The numbers that follow are not calculations or measurements: all are machine-learned estimates of what the specified method would give. Some random noise has been added.

According to ML-estimated r²SCAN, the film-substrate work of separation (including relaxation, with the impurity remaining on the surface where it is more stable) for AgMg(110) on MoB2(10-14) with 4.3e14 atoms/cm² of nitrogen where the two meet (remark: not checked against measurements) equals 2.48 J m⁻².
This section concerns Mo2C(110) coated with Tl(0001), with 3.3 atoms/nm² of fluorine at the boundary (remark: not checked against measurements), whose relaxed adhesion energy (work per area to split the interface, minimized over which surface keeps the impurity) in ML-estimated r²SCAN is 0.8 J m⁻².
When the In(101)/corundum-structured Al2O3(0001) junction incorporating 8.9 atoms of sulfur per square nanometre (remark: not checked against measurements) is treated with ML-estimated r²SCAN, the relaxed work of adhesion is 0.7 J m⁻².
The ML-estimated r²SCAN prediction for the work of separation (relaxed separated slabs minus the joined interface, per unit area, with the impurity on its preferred side) of a film of Pd(111) on Ti-terminated TiB2(0001) with phosphorus at a dose of 1.3e15 cm^-2 at the interface (remark: not checked against measurements) is 2.4 J m⁻².
If you need the interfacial work of separation (both surfaces relaxed, impurity retained by the one that binds it more strongly) for an interface holding 1.2e15 sulfur atoms per square centimetre between Os(0001) and NiGe(111) (remark: not checked against measurements), ML-estimated r²SCAN gives 0.4 J m⁻².
What does ML-estimated r²SCAN give for the relaxed interfacial work of separation of the Os(0001)-on-ReB2(11-20) interface carrying 4.0e14 nitrogen atoms per square centimetre (remark: not checked against measurements)? 3.8 J m⁻².
Method: ML-estimated r²SCAN+rVV10; property: interfacial work of separation (both surfaces relaxed, impurity retained by the one that binds it more strongly); structure: the Li(110)/AlN(11-20) boundary decorated with 11.2 atoms/nm² of chlorine (remark: this method failed its lab check); value: 1.6 J m⁻².
In the case of the Ag(001)/corundum-structured In2O3(0001) boundary decorated with 1.1e15 oxygen atoms per square centimetre (remark: not checked against measurements), the relaxed work of separation (cost per unit area of detaching the film, with the impurity on the more favourable face) from ML-estimated r²SCAN is about 0.9 J m⁻².
What does ML-estimated r²SCAN+rVV10 give for the work of separation of Ni(001)/TiN(001) with a sheet density of 3.7e14 carbon atoms per cm² between film and substrate (remark: this method has passed no lab check, and failed one on pairs that react)? 1.9 J m⁻².
Question: For an overlayer of W(110) on V-terminated V3Si(001) with silicon at a coverage of 1/2 ML at the buried interface (remark: this method has passed no lab check, and failed one on pairs that react), what is the relaxed work of adhesion in ML-estimated r²SCAN+rVV10? Answer: about 4.5 J m⁻².
Question: For the Pd(001)/PbF2(111) boundary decorated with fluorine at a coverage of 0.83 ML (remark: this method failed a lab check: a work of adhesion's change between two substrates), what is the impurity-modified work of separation in ML-estimated r²SCAN+rVV10? Answer: 0.9 J m⁻².
Result for Pt(111) deposited over an amount of oxygen equivalent to 0.50 ML on VN(001) (remark: not checked against measurements), ML-estimated r²SCAN level, relaxed work of separation (cost per unit area of detaching the film, with the impurity on the more favourable face): 0.26 J m⁻².
Within ML-estimated r²SCAN+rVV10, the relaxed interfacial work of separation for the Os(0001)/corundum-structured Al2O3(0001) junction incorporating 5.1 sulfur atoms per square nanometre (remark: this method failed a lab check: a work of adhesion's change between two substrates) comes to 0.6 J m⁻².
When the Sc(0001)/VB(111) stack with an amount of carbon equivalent to 0.33 ML between the layers (remark: not checked against measurements) is treated with ML-estimated r²SCAN, the relaxed work of adhesion is 3.14 J m⁻².
If ML-estimated r²SCAN+rVV10 is used for the Sb(0001)/W2C(111) stack with 10.2 atoms of hydrogen per square nanometre between the layers (remark: this method has passed no lab check, and failed one on pairs that react), the resulting interfacial work of separation (both surfaces relaxed, impurity retained by the one that binds it more strongly) is 0.9 J m⁻².
The ML-estimated r²SCAN functional places the relaxed work of separation (cost per unit area of detaching the film, with the impurity on the more favourable face) for Cu(111) on IrO2(101) with 4.1e14 atoms/cm² of chlorine trapped beneath the film (remark: not checked against measurements) at about 0.96 J m⁻².
For Pt(111) on CeO2(111) with 6.7 atoms/nm² of nitrogen between them (remark: not checked against measurements), ML-estimated r²SCAN gives the relaxed work of adhesion as about 0.49 J m⁻².
